Estimates, from a fitted model

Columns: ML-estimated energy gap [eV]; ML-estimated Debye temperature Θ_D [K]; ML-estimated rigidity modulus [gigapascals]; ML-estimated melting temperature [kelvins]
bismuth oxide (Bi8O9): 1.45 200 28.8 1075
LiIn(SnSe3)2: 1.71 187 14.0 949
Mg3IrO2(BO3)2: 1.98 568 70 1613
Sr4HfCrN6: 1.46 353 47.0 1865
ytterbium yttrium telluride (Yb0.92Y0.08Te): 1.48 192 27.5 1948
GaS0.37Se0.63: 2.26 220 19.7 1206
Se0.25Te0.75: 0.66 153 14.9 665
O1.6S0.4W: 1.53 355 83 1904